- Y3Ru4Sc12 in Cmce: ML-DFT (PBEsol) electrical resistivity at 300 K 207 μΩ cm
- SrLaNi2 in Amm2: ML-DFT (PBEsol) electrical resistivity at 300 K 42 μΩ cm